Surrogate-model predictions

We ran estimated HSE06 on a complex of an interstitial H atom and one Ni atom in an interstitial position at nearest-neighbour separation in tetragonal rutile SnO2 (remark: shallow levels aren't counted) and found that its E(+3/+2) − E_VBM is 1.54 eV. When Re on Hf's site next to a vacancy of O in HfZrO4 in Pc (an ordered alloy) is calculated with surrogate HSE06 (remark: shallow levels aren't counted), the transition level above valence band (-3/-4) is 5.46 eV. We ran estimated HSE06 on the C_La-Si_La complex in A-La2O3 (remark: shallow levels aren't counted) and found that its ε(-4/-6) − E_V is 4.85 eV. We ran ML-HSE06 on the nearest-neighbour pair of substitutional B on the Hf site and Cu at a site normally held by Hf in zircon-type HfSiO4 (remark: shallow levels aren't counted) and found that its transition level above valence band (0/-1) is 0.96 eV. We ran surrogate HSE06 on one W atom in place of a host Hf atom with substitutional Y on the Hf site as its nearest neighbour in o-HfO2 in Pca21 (remark: shallow levels aren't counted) and found that its ε(-1/-2) referenced to the valence band edge is 4.97 eV. When a complex of Ni at an interstitial site and Cu on the Zn sublattice at nearest-neighbour separation in wurtzite ZnO in P63mc is calculated with ML-predicted HSE06 (remark: shallow levels aren't counted), the +2/+1 level, VBM-referenced is 0.82 eV. When the nearest-neighbour configuration of Ag substituting for Zr and the In_Zr substitutional defect in monoclinic ZrO2 is calculated with surrogate HSE06 (remark: shallow levels aren't counted), the (-2/-3) level measured from the valence band maximum is 2.07 eV. When the nearest-neighbour configuration of the Fe-on-Si substitution and K at a site normally held by Si in β-Si3N4 is calculated with estimated HSE06 (remark: shallow levels aren't counted), the -2/-3 charge-state transition energy above the VBM is 2.82 eV. When a Cd_W substitution next to a phosphorus atom occupying a selenium site in 2H-WSe2 in P63/mmc is calculated with ML-predicted HSE06 (remark: shallow levels aren't counted), the -2/-3 charge-state transition energy above the VBM is 1.36 eV. When the Ge_Al substitutional defect and the Nb-on-Al substitution on neighbouring sites in α-Al2O3 is calculated with ML-estimated HSE06 (remark: shallow levels aren't counted), the -2/-3 charge-state transition energy above the VBM is 7.65 eV. When a F_O substitution paired with Y substituting for Si in Si2N2O in Cmc21 is calculated with surrogate HSE06 (remark: shallow levels aren't counted), the E(+1/0) − E_VBM is 0.59 eV. When the C_Ge-Te_Ge complex in germanium is calculated with ML-predicted HSE06 (remark: shallow levels aren't counted), the +2/+1 level relative to the VBM is 0.37 eV.